Q: What does ML-r²SCAN give for a-W-Ca-N (23 at.% Ca and 5 at.% N, balance W) (remark: a learned potential made the glass)?
A: The energy of formation from the elements is 0.46 eV/atom.

Q: What does ML-r²SCAN+rVV10 give for Sr2ScO3I (P4/nmm)?
A: The E_f is -3.21 eV/atom.